Surrogate-model predictions

Compound; Functional; Remark; Work of separation (WoS) [J m⁻²]
Pd16S7(110)/PdHg(111); ML-predicted r2SCAN+rVV10; -; 2.66
ScRh3(110)/bcc W(111); ML-predicted r2SCAN+rVV10; -; 5.93
PtGe2(110)/ZrB2(11-20); ML-predicted r2SCAN+rVV10; -; 2.72
I41md TaP(001) on Fm-3m PtIn2(111); ML-predicted r2SCAN+rVV10; -; 3.12
B6As(10-11)/Cu2O(110); ML-predicted r2SCAN+rVV10; -; 1.62
TiTc(100)/Cu2ZnSiS4(010); ML-predicted r2SCAN+rVV10; this method failed a lab check: work of separation; 2.05
Ta2N(0001)/K3Sb(0001); ML-predicted r2SCAN+rVV10; this method failed a lab check: work of separation; 1.1
TaSi2(0001)/NdHg(111); ML-predicted r2SCAN+rVV10; -; 2.51